Surrogate-model predictions

V2C(111) (Pbcn)/CdO(100) (Fm-3m) interface by ML-r2SCAN+rVV10 (remark: this method failed a lab check: work of separation) → work of separation 2.92 J/m²
interface between Cr(110) and NaCl(110) (rock salt type) by ML-r2SCAN+rVV10 (remark: this method failed a lab check: a work of adhesion's change between two substrates) → work of separation 0.73 J/m²
NbAs(103) (I41md)/NbRu(111) (P4/mmm) interface by ML-r2SCAN+rVV10 → work of separation 3.44 J/m²
I41md NbP(101) on Cmme Pb2OClF(001) by ML-r2SCAN+rVV10 (remark: this method failed a lab check: work of separation) → work of separation 1.2 J/m²
interface between Os(0001) and WO2(100) (tugarinovite type) by ML-r2SCAN+rVV10 (remark: this method has passed no lab check, and failed one on pairs that react) → work of separation 2.28 J/m²
interface between NiAl(110) and MgTiO3(10−14) (ilmenite type) by ML-r2SCAN+rVV10 (remark: this method failed a lab check: a work of adhesion's change between two substrates) → work of separation 1.19 J/m²
P6/mmm ScB2(10-11) on P63mc InN(10-10) by ML-r2SCAN+rVV10 (remark: this method failed a lab check: work of separation) → work of separation 2.43 J/m²
Nb2Se(001) (C2/m)/TiS2(0001) (P-3m1) interface by ML-r2SCAN+rVV10 (remark: this method failed a lab check: work of separation) → work of separation 0.91 J/m²
RuAl(110) (Pm-3m)/Al(100) (Fm-3m) interface by ML-r2SCAN+rVV10 → work of separation 4.05 J/m²
YSi(111) (Cmcm)/NiSb2(110) (Pnnm) interface by ML-r2SCAN+rVV10 → work of separation 2.18 J/m²
interface between Na(110) and GaPO4(01−12) (berlinite type) by ML-r2SCAN+rVV10 (remark: this method failed a lab check: a work of adhesion's change between two substrates) → work of separation 1.6 J/m²
RhSi(110) (P213)/BaAu2P4(001) (Fddd) interface by ML-r2SCAN+rVV10 (remark: this method failed a lab check: work of separation) → work of separation 1.78 J/m²
Sb(0001) (R-3m)/NbIr3(110) (Pm-3m) interface by ML-r2SCAN+rVV10 → work of separation 3.03 J/m²
YSi2(11-20) (P6/mmm)/Ti2O(01-11) (P-3m1) interface by ML-r2SCAN+rVV10 → work of separation 2.08 J/m²
ScPd3(100) (Pm-3m)/RbN3(001) (I4/mcm) interface by ML-r2SCAN+rVV10 (remark: this method failed a lab check: work of separation) → work of separation 0.9 J/m²
Cr5B3(112) (I4/mcm)/Ba2TiO4(001) (P21/c) interface by ML-r2SCAN+rVV10 (remark: this method failed a lab check: work of separation) → work of separation 1.51 J/m²
Ta(110) on RuO2(110) (rutile structure) by ML-r2SCAN+rVV10 (remark: this method has passed no lab check, and failed one on pairs that react) → work of separation 4.76 J/m²
NbC(100) (Fm-3m)/Ni(100) (Fm-3m) interface by ML-r2SCAN+rVV10 → work of separation 3.18 J/m²
Ta2O5(100) (C2/c)/PbF2(111) (Fm-3m) interface by ML-r2SCAN+rVV10 → work of separation 1.19 J/m²
interface between Au(001) and MoO2(−101) (tugarinovite type) by ML-r2SCAN+rVV10 (remark: this method has passed no lab check, and failed one on pairs that react) → work of separation 0.63 J/m²
Sb2Te(0001) (P-3m1)/Ni3P(101) (I-4) interface by ML-r2SCAN+rVV10 → work of separation 1.43 J/m²
interface between Co(0001) and Si3N4(10−10) (α-silicon nitride structure) by ML-r2SCAN+rVV10 (remark: this method failed its lab check) → work of separation 2.48 J/m²
MgCu2(110) (Fd-3m)/AlF3(11-20) (R-3c) interface by ML-r2SCAN+rVV10 (remark: this method failed a lab check: work of separation) → work of separation 0.8 J/m²
Ag2MoO4(111) (Fd-3m)/MgAl2C2(0001) (P-3m1) interface by ML-r2SCAN+rVV10 → work of separation 1.31 J/m²